C2H4Ge2O2 (P21/c) was studied in ML-r2SCAN+rVV10 shifted to the HSE06 gap, where its birefringence at a wavelength of 589 nm equals 0.082.
KPbCeBr6 (P-31c) was studied in ML-r2SCAN+U shifted to the HSE06 gap, where its birefringence at a wavelength of 589 nm equals 0.044.
Mn₃SiGe₂O₁₂ (P-6m2) was studied in ML-r2SCAN+U+rVV10 shifted to the HSE06 gap, where its birefringence at a wavelength of 589 nm equals 0.193.
Within ML-r2SCAN shifted to the HSE06 gap, Hf3As2N2 (C2/m) is found to have a birefringence at a wavelength of 589 nm of 0.84.